crystal & functional & remark & unrelaxed work of adhesion [J m⁻²] \\
\hline
a-HfO$_2$ with a Sb$_3$Ta overlayer, interfacial oxygen 2 nm⁻² & ML-r2SCAN & a learned potential made the glass & 1.34 \\